# Properties predicted by machine learning (not simulated directly)

Calculations on DyMo₂SbO₉ (C2/c, no. 15) with ML-r²SCAN yield a static dielectric constant of 10.
With ML-r2SCAN and r2SCAN+rVV10, we obtain for Li₂SnSe₃ (Cc, no. 9) a static dielectric constant of 8.